SrNbO4 [P-1], Sr migration by the vacancy mechanism, charge: 2, path: the easiest by ML-r²SCAN on a learned potential's paths => Em 1.5 eV
La3SbN2 [P2_1/m, No. 11], migration of the nitrogen vacancy, path: the easiest by ML-r²SCAN on a learned potential's paths => Em 1.4 eV
defect chalcopyrite ZnIn2Se4, selenium diffusing interstitially, path: the easiest by ML-HSE06 on a learned potential's paths => Em 0.6 eV
NiIrF6 [R-3], F migration by the vacancy mechanism, charge: -1, path: the easiest by ML-r²SCAN+U on a learned potential's paths => Em 0.9 eV
Tl2PtCl4 [P4/mmm, No. 123], migration of the thallium vacancy, ion charge: 1, path: the easiest by ML-r²SCAN+rVV10 on a learned potential's paths => Em 0.7 eV
Sc4HfSiO4(AsO4)4 [I41/a], As migration by the interstitial mechanism, charge: 2, path: the easiest by ML-HSE06 on a learned potential's paths => Em 1.2 eV
Fe2Si2O7 [Fdd2], Fe migration by the vacancy mechanism, charge: 2, path: the easiest by ML-HSE06 on a learned potential's paths => Em 1.5 eV
Cd4BeSe5 [I-4, No. 82], migration of the beryllium vacancy, ion charge: 2, path: the easiest by ML-HSE06 on a learned potential's paths => Em 1.6 eV
NaCaP3O9 [P-6c2, No. 188], migration of the sodium vacancy, ion charge: 1, path: the easiest by ML-r²SCAN on a learned potential's paths => Em 0.9 eV
CuInGe [Pc, No. 7], migration of the copper vacancy, path: the easiest by ML-r²SCAN on a learned potential's paths => Em 0.8 eV
UZr3C4 [Cmmm], Zr migration by the vacancy mechanism, path: the easiest by ML-r²SCAN on a learned potential's paths => Em 3.4 eV
Y2O3 [Ia-3], Y migration by the vacancy mechanism, charge: 3, path: the easiest by ML-r²SCAN on a learned potential's paths => Em 2.5 eV
HfTaCP [Pnnm, No. 58], carbon diffusing interstitially, path: the easiest by ML-r²SCAN on a learned potential's paths => Em 1.4 eV
Al8SiO14 [Cm, No. 8], oxygen diffusing interstitially, ion charge: -2, path: the easiest by ML-r²SCAN on a learned potential's paths => Em 1.1 eV
YTaRu2 [P4/mmm], Ru migration by the vacancy mechanism, path: the easiest by ML-r²SCAN on a learned potential's paths => Em 2.9 eV
ordered Hf0.75Ti0.25O2 [P-1, No. 2], migration of the oxygen vacancy, ion charge: -2, path: the easiest by ML-r²SCAN on a learned potential's paths => Em 0.8 eV